{"compound": "B4NbRu", "space_group": "P6/mmm, #191", "method": "ML-DFT-r2SCAN", "energy advantage of parallel spin alignment over the best alternative arrangement [meV per magnetic atom]": -3}